Neural-network predictions for possibly hypothetical materials (not first-principles results)

compound  method  remark  formation energy [eV/atom]
amorphous Ge51As9Te28Sb12  ML-r2SCAN+rVV10  a learned potential made the glass  0.10
amorphous Ge30Te48Se22 (at.%)  ML-r2SCAN+rVV10  a learned potential made the glass  -0.02
amorphous Ta2O5–PbO (53.8 mol% Ta2O5, 46.2 mol% PbO)  ML-r2SCAN+rVV10  a learned potential made the glass  -2.71
amorphous Ba9As15S76 (at.%)  ML-r2SCAN+rVV10  a learned potential made the glass  -0.23